formula, functional, remark, ideal work of separation [J m-2]
orthorhombic Bi2TeO5(100) on 4H SiC(0001)A, ML-r2SCAN+rVV10, this method failed a lab check, 3.02
cubic Ir(100) on Pt2In3(01-11) [P-3m1], ML-r2SCAN+rVV10, this method failed a lab check, 3.29
I4/mmm Y2BiO2(001) on Fm-3m Na2Te(111), ML-r2SCAN+rVV10, this method failed a lab check, 0.61
Fm-3m YSe(100) on I4/mmm ZrAl3(001), ML-r2SCAN+rVV10, this method failed a lab check, 1.55
cubic YB6(111) on hexagonal CaIn2P2(0001), ML-r2SCAN+rVV10, this method failed a lab check, 1.45
Fm-3m SrO(100) on P-3m1 CaMg2Sb2(10-11), ML-r2SCAN+rVV10, this method failed a lab check, 0.76
rhombohedral TlBiS2(10-14) on monoclinic Ga2O3(100), ML-r2SCAN+rVV10, this method failed a lab check, 0.57
R-3m LaCuO2(01-12) on I41/amd TiO2(112), ML-r2SCAN+rVV10, this method failed a lab check, 0.99